Estimates, from a fitted model

# ML-estimated lattice parameter [Å]; ML-estimated polycrystalline shear modulus [GPa]; ML-estimated Young's modulus [GPa]
LuPr₂ClO₄ [P4/mmm, No. 123]: 3.95, 43.1, 110
AgBiS1.83Se0.17 [Fm-3m]: 5.97, 17.2, 44
Sn₆Cl₁₈O [P-62c, No. 190]: 11.4, 6.8, 17
ScFe₀.₂₅Al₁.₇₅ [Fd-3m, No. 227]: 8.9, 65, 160
BaCu₂Al₉ [P6/mmm, No. 191]: 7.8, 44.8, 110
BaCsMn₂F₇ [Fd-3m, No. 227]: 7.4, 24.8, 61
Sc0.3Ti0.7Al3 [Pm-3m]: 4.08, 76, 180
Y₄LiPd [F-43m, No. 216]: 13.1, 19.0, 51
Y₄NiSb [F-43m, No. 216]: 9.6, 26.8, 73
NaY₃GeS₇ [P6₃, No. 173]: 9.6, 31.6, 80
Bi₄MgS₇ [P-3m1, No. 164]: 4.57, 23.3, 58
Ru₂SnTi [Fm-3m, No. 225]: 6.30, 122, 300
Re₀.₄₂W₀.₅₈B₂ [P6₃/mmc, No. 194]: 2.98, 243, 577
Rb₂Sn(HO)₆ [R-3, No. 148]: 7.1, 18.6, 47
Rb₂CuNiF₆ [R-3m, No. 166]: 6.4, 28.2, 73
Cs₃Au₂I₉ [P6₃/mmc, No. 194]: 9.5, 5.4, 14
EuNi₂As₁.₉₄P₀.₀₆ [I4/mmm, No. 139]: 4.06, 39.8, 100
Ga₂V₃H₃O₉ [P6₃/m, No. 176]: 5.37, 67, 180
Tm₀.₁Gd₁.₉Fe₁₄B [P4₂/mnm, No. 136]: 8.8, 66, 170
EuAl1.01Ga2.99 [I4/mmm]: 4.41, 34.1, 80
YNi2.9Mn0.1 [R-3m]: 5.78, 57, 160
BaCu₀.₄In₁.₆ [P6₃/mmc, No. 194]: 6.9, 19.1, 48
CeSrPd [F-43m, No. 216]: 9.0, 12.6, 34
ScAl6 [P4/nbm]: 5.15, 49.0, 120